Values estimated by a neural network for possibly hypothetical materials.

When a dilute Cu impurity in Zn [P6/mmm, no. 191] is calculated with ML-r2SCAN, the solution energy relative to the elemental solute is 0.15 eV.